## indium silicon hafnium oxide glass (Si/(In+Si+Hf) = 0.25, Hf/(In+Si+Hf) = 0.08)
ML-r2SCAN+rVV10 results
remark: a learned potential made the glass
Young's modulus: 99 GPa

## Y5P3O3 (space group Pmm2)
ML-HSE06 results
static permittivity: 19.9

## NbNi4Ru (space group F-43m)
ML-r2SCAN results
energy of formation: -0.17 eV/atom

## PuBrClO2 (space group R-3m)
ML-r2SCAN+rVV10 results
remark: without LO-TO splitting
top optical phonon: 688 cm-1

## I41md NbP(101) on I4/mmm Sr4As2O(001)
ML-r2SCAN+rVV10 with HSE06 band edges results
remark: this method failed a lab check
electron barrier: 0.51 eV

## SrCaZn4F12 (space group C2/m)
ML-r2SCAN results
energy of formation: -3.10 eV/atom

## SiZrON glass (28.4 at.% Si, 9 at.% Zr, 38.2 at.% O and 24.4 at.% N)
ML-r2SCAN+rVV10 results
remark: a learned potential made the glass
density: 3.35 g/cm³

## SrAl3Ge2 (space group C2/m), (111) surface
ML-r2SCAN results
surface energy: 0.65 J/m2